Surrogate-model predictions

formula & method & remark & result \\
\hline
Cu15Si4(100) deposited on SrSe(100) & ML-predicted r²SCAN+rVV10 & this method failed a lab check: work of separation & interface separation energy 0.93 J/m² \\
Re(0001)/LaGaO3(010) interface & ML-predicted r²SCAN+rVV10 & this method failed a lab check: a work of adhesion's change between two substrates & work of interfacial separation per unit area 2.54 J/m² \\
Pnma CoB(110) on P4/mmm CoPt(001) & ML-predicted r²SCAN+rVV10 & - & interface separation energy 4.27 J/m² \\
Hf5Te4(110) deposited on AgInTe2(110) & ML-predicted r²SCAN+rVV10 & this method failed a lab check: work of separation & interface separation energy 0.7 J/m² \\
CoAl(110)/W2C(111) interface & ML-predicted r²SCAN+rVV10 & this method has passed no lab check, and failed one on pairs that react & work of interfacial separation per unit area 3.53 J/m² \\
Pm-3m ScPt(110) on Fm-3m ThP(100) & ML-predicted r²SCAN+rVV10 & - & interface separation energy 1.66 J/m² \\
Fm-3m HoAs(100) on P-3m1 ZrTe2(0001) & ML-predicted r²SCAN+rVV10 & - & interface separation energy 0.51 J/m² \\
Gd2BiO2(101) deposited on CdSnAs2(101) & ML-predicted r²SCAN+rVV10 & this method failed a lab check: work of separation & interface separation energy 0.72 J/m² \\